Approximate values from a learned model for possibly hypothetical materials:

formula & space group & theory & result \\
\hline
BCuIr$_{2}$ & #194 & ML-r²SCAN & small-sphere absorption in water over the 700–1350 nm range 4.61 μm²/μm³ \\
orthorhombic YTi$_2$ & Cmcm & ML-r²SCAN & phonon free energy at 1000 K -407 meV atom⁻¹ \\
CsZnSb & P4/nmm & ML-r²SCAN+rVV10 & maximum phonon gap width Δω$_{max}$ 5 1/cm \\
hexagonal SrPt$_6$C$_2$ & P6/mmm & ML-r²SCAN & small-sphere absorption in water over the 400–700 nm range 16.6 μm²/μm³ \\
hexagonal LaPt$_2$Ge$_3$ & P$\bar{6}$2c & ML-r²SCAN & predicted E$_{gap}$ with SO coupling 0.00 eV \\
monoclinic GaCl$_3$ & C2/m & ML-r²SCAN+rVV10 & atomization energy per atom 3.10 eV per atom \\
rhombohedral Ba$_2$Nb$_3$Ir$_3$ & R$\bar{3}$m & ML-r²SCAN & real part of the dielectric function at 633 nm 6.7 \\
cubic UV$_2$Al$_{20}$ & Fd$\bar{3}$m & ML-r²SCAN & elastic tensor component C$_{44}$ 74.2 GPa \\
tetragonal K2PtCl4(001)/trigonal SiO2(10-11) junction, lattice match 2 & - & ML-r²SCAN+rVV10 & interfacial dipole energy -1.45 eV \\
orthorhombic Tl$_2$Sn$_2$TaO$_5$ & Cmmm & ML-r²SCAN & interband part of Im ε(ω) at a photon energy of 5 eV 4.50 \\
LaMnZn3 & P21/m & ML-r²SCAN & average interband dielectric loss factor ε″ over the 800–2500 nm band 48.4 \\
tetragonal CoRh$_2$Se$_4$ & P$\bar{4}$m2 & ML-r²SCAN & DOS at the Fermi level 0.291 per eV per atom \\